Estimated by a model fitted to DFT

Formula & Functional & Remark & Ideal work of separation (W$_{sep}$) [J m-2] \\
\hline
MgPd(111) [Pm-3m] on top of rhenium(10-10) [P6$_3$/mmc] & ML-estimated r2SCAN+rVV10 & - & 3.32 \\
vanadium phosphide (10-10) [P6$_3$/mmc] on top of lanthanum oxytelluride (103) [I4/mmm] & ML-estimated r2SCAN+rVV10 & this method failed a lab check: work of separation & 0.68 \\